Estimates, from a fitted model

For each compound: ML-estimated enthalpy of formation from the elements [eV/atom]; ML-estimated total thermal conductivity [W/(m K)]; ML-estimated volume per atom [Å³]; ML-estimated point of fusion [kelvins]
ZnMoC2 | 0.02, 24, 10.96, 1855
Si3Sb4 | 0.06, 5.9, 27.7, 816
Mo3O8 | -1.94, 5.8, 14.66, 1143
Hf3B4 | -0.97, 51, 11.54, 2937
FeIn2Ge (Fm-3m) | -0.06, 5.7, 19.07, 950
CeGa | -0.65, 5.1, 26.1, 1457
Cd3Pd4 | -0.41, 90, 16.59, 1314
Yb5Sn3 | -0.76, 1.4, 29.2, 1583
Ca2Mn3O2Sb2 | -1.46, 2.3, 18.49, 1467
YAgS2 | -1.57, 1.2, 22.6, 1456
Al0.0844Ga4.1376N | -0.13, 6.8, 17.09, 734
MnSiNi2 | -0.44, 27, 11.65, 1470
La3Bi3TeO11 | -2.33, 1.0, 16.44, 1524
V1.01Ta0.99SeC | -0.75, 12, 13.89, 2078
BaCl2O6 | -0.89, 1.6, 16.24, 619
Na2H2SO5 | -1.72, 1.6, 11.37, 733
Ba0.1Zn0.9O | -1.91, 5.4, 12.89, 1892
Nb3Te5 | -0.55, 2.2, 25.2, 1568
HoTaTe4 | -0.84, 1.1, 29.4, 1534
RbAuI4 | -0.63, 0.44, 41.0, 605
SrCe0.97Bi0.03O2.975 | -3.49, 3.3, 15.74, 2169
MoSi | -0.42, 25, 14.00, 2253
NaICl2 | -1.13, 0.8, 30.4, 449
BClO4 | -0.70, 4.8, 12.92, 433